Machine-learning estimates, not calculations

{"compound": "I4/mcm Fe2B(211) on Im-3m Nb(110)", "method": "estimated r2SCAN+rVV10", "work of separation [J/m²]": 4.96}
{"compound": "Zr2InN (0001) (P63/mmc)/YSe (100) (Fm-3m) interface", "method": "estimated r2SCAN+rVV10", "work of separation [J/m²]": 1.94}
{"compound": "ZrTe (10-11) (P-6m2)/Ni3Si (100) (Pm-3m) interface", "method": "estimated r2SCAN+rVV10", "work of separation [J/m²]": 3.61}
{"compound": "IrO2 (110) (P42/mnm)/YSi2 (10-10) (P6/mmm) interface", "method": "estimated r2SCAN+rVV10", "work of separation [J/m²]": 3.45}
{"compound": "BaWO4 (001) (I41/a)/Ca2ZnN2 (001) (I4/mmm) interface", "method": "estimated r2SCAN+rVV10", "work of separation [J/m²]": 0.63}
{"compound": "Pm-3m MgAg(111) on C2/m TaAs2(20-1)", "method": "estimated r2SCAN+rVV10", "work of separation [J/m²]": 1.82}
{"compound": "Co2Si (001) (Pnma)/SiO2 (101) (I-42d) interface", "method": "estimated r2SCAN+rVV10", "remark": "this method failed a lab check: work of separation", "work of separation [J/m²]": 2}
{"compound": "Ir (111) (Fm-3m)/Pt6Si5 (001) (P21/m) interface", "method": "estimated r2SCAN+rVV10", "work of separation [J/m²]": 4.62}
{"compound": "Os (0001) (P63/mmc)/Pd4Se (001) (P-421c) interface", "method": "estimated r2SCAN+rVV10", "work of separation [J/m²]": 4.21}
{"compound": "CdS (0001)A (P63mc)/AlAs (111)B (F-43m) interface", "method": "estimated r2SCAN+rVV10", "work of separation [J/m²]": 1.94}
{"compound": "Immm RbO(011) on Pbcm CaNb2O4(010)", "method": "estimated r2SCAN+rVV10", "work of separation [J/m²]": 1.25}
{"compound": "HfW2 (111) (Fd-3m)/Mo (110) (Im-3m) interface", "method": "estimated r2SCAN+rVV10", "work of separation [J/m²]": 6.15}
{"compound": "CrB4 (100) (Pnnm)/HgF2 (100) (Fm-3m) interface", "method": "estimated r2SCAN+rVV10", "remark": "this method failed a lab check: work of separation", "work of separation [J/m²]": 4.04}
{"compound": "NdCd (110) (Pm-3m)/Ta2N (10-10) (P-31m) interface", "method": "estimated r2SCAN+rVV10", "work of separation [J/m²]": 2.99}
{"compound": "Ru (10-11) (P63/mmc)/Tm2O2S (0001) (P-3m1) interface", "method": "estimated r2SCAN+rVV10", "remark": "this method failed a lab check: work of separation", "work of separation [J/m²]": 2.01}
{"compound": "Ta2Se (001) (P4/nmm)/LuS (100) (Fm-3m) interface", "method": "estimated r2SCAN+rVV10", "work of separation [J/m²]": 0.8}